Estimated by a model fitted to DFT

## 3C-SiC, complex of Mn substituting for C and F occupying one Si site at nearest-neighbour separation
ML-predicted HSE06 results
remark: shallow levels aren't counted
location of ε(+1/0) above the valence band edge: 1.21 eV

## baddeleyite (ZrO2), first-neighbour pair formed by interstitial C and the W-on-Zr substitution
estimated HSE06 results
remark: shallow levels aren't counted
-3/-4 thermodynamic level (from VBM): 5.17 eV